Predictions of a model fitted to DFT (not calculations).

Crystal; Space group; Theory; Work function Φ [eV]
Ti2RuAl(001); Pmma, no. 51; ML-DFT (r2SCAN); 4.48